Estimates, from a fitted model

# ML-estimated band gap [electron-volts]; ML-estimated Debye temperature [kelvin]; ML-estimated atomic volume [Å³]; ML-estimated thermal conductivity [W/(m K)]
Al6PtTe10: 1.30 192 30.7 1.48
Ag2MgSe4Si: 2.50 197 24.5 0.399
BLiNiSe3: 1.23 240 18.39 2.40
Sr2.99Eu0.01Al2O6 (Pa-3): 5.97 468 13.85 2.46
Se3SiSm (R-3): 1.83 214 25.5 1.12
Cd3Na2S4: 2.71 231 23.3 1.70
Mg0.86Zn0.14O: 6.50 821 9.39 9.3
TbGdIn6S12: 1.43 271 22.2 0.98
AgAlS4Zr: 1.94 277 21.1 1.08
Ag3CsLa2Se5: 1.90 186 27.7 0.52
KYGeO4: 5.38 409 15.38 3.19
Ga5.97Sc0.03O7: 3.82 453 13.25 11.1
CdI4Na2: 3.60 115 38.3 0.493
KNdSe4: 1.63 212 28.3 1.17
Ag2Ga2Se6Si: 2.33 207 23.9 0.51
Ba5N9SbSi5: 2.70 355 16.70 3.35
CuGaRh3S7: 0.88 326 16.89 3.56
Zn0.6Ni0.4O: 3.26 506 9.74 6.8
LiGaSTe: 2.90 249 24.1 3.74
NbAs2Se8: 1.25 175 26.4 1.15
CaNaP: 1.90 409 23.4 3.47
Li0.31Na0.69AsSe2: 1.70 192 24.7 0.82
CuBiCl0.5Br0.5O2 (I4/mmm): 1.70 226 17.24 1.56
NaGd0.94Dy0.06P4O12: 7.17 447 12.75 2.51